{"formula": "non-crystalline Y0.73Sr0.27O1.36", "xc": "ML-r2SCAN+rVV10", "remark": "a learned potential made the glass", "ΔE_form [eV atom⁻¹]": -3.59}
{"formula": "amorphous La67Hf33 oxynitride with 30% N", "xc": "ML-r2SCAN+rVV10", "remark": "a learned potential made the glass", "ΔE_form [eV atom⁻¹]": -3.05}
{"formula": "amorphous Hf80B17Te3", "xc": "ML-DFT-r2SCAN", "remark": "a learned potential made the glass", "ΔE_form [eV atom⁻¹]": -0.11}
{"formula": "amorphous Ga73Na27 oxide", "xc": "ML-r2SCAN+rVV10", "remark": "a learned potential made the glass", "ΔE_form [eV atom⁻¹]": -2.00}
{"formula": "amorphous Si77Mg23 oxynitride with 23% N", "xc": "ML-r2SCAN+rVV10", "remark": "a learned potential made the glass", "ΔE_form [eV atom⁻¹]": -2.48}
{"formula": "a-Mg0.55B0.31Al0.14", "xc": "ML-DFT-r2SCAN", "remark": "a learned potential made the glass", "ΔE_form [eV atom⁻¹]": 0.00}
{"formula": "non-crystalline Zn0.45Ga0.31Ge0.24O1.4", "xc": "ML-r2SCAN+rVV10", "remark": "a learned potential made the glass", "ΔE_form [eV atom⁻¹]": -1.76}
{"formula": "non-crystalline Sb0.6Se0.34Sn0.06", "xc": "ML-r2SCAN+rVV10", "remark": "a learned potential made the glass", "ΔE_form [eV atom⁻¹]": -0.06}
{"formula": "non-crystalline La0.59Si0.35Ta0.06O1.73", "xc": "ML-r2SCAN+rVV10", "remark": "a learned potential made the glass", "ΔE_form [eV atom⁻¹]": -3.50}
{"formula": "non-crystalline SiN (atomic ratio Si:N = 75:25, 2.428 g/cm3)", "xc": "ML-r2SCAN+rVV10", "remark": "a learned potential made the glass", "ΔE_form [eV atom⁻¹]": -0.25}
{"formula": "a-Fe0.56Y0.23Al0.21", "xc": "ML-DFT-r2SCAN", "remark": "a learned potential made the glass", "ΔE_form [eV atom⁻¹]": -0.01}
{"formula": "a-Bi0.52Ca0.36Ni0.12", "xc": "ML-DFT-r2SCAN", "remark": "a learned potential made the glass", "ΔE_form [eV atom⁻¹]": -0.29}
{"formula": "a-Co0.9B0.06W0.04", "xc": "ML-DFT-r2SCAN", "remark": "a learned potential made the glass", "ΔE_form [eV atom⁻¹]": 0.13}
{"formula": "non-crystalline Al0.7Ti0.14Zr0.11Sr0.05O1.6", "xc": "ML-r2SCAN+rVV10", "remark": "a learned potential made the glass", "ΔE_form [eV atom⁻¹]": -3.30}
{"formula": "amorphous Hf38La31K19Al12 oxide", "xc": "ML-r2SCAN+rVV10", "remark": "a learned potential made the glass", "ΔE_form [eV atom⁻¹]": -3.51}
{"formula": "non-crystalline Hf0.89Bi0.06Zr0.05O1.97", "xc": "ML-r2SCAN+rVV10", "remark": "a learned potential made the glass", "ΔE_form [eV atom⁻¹]": -3.62}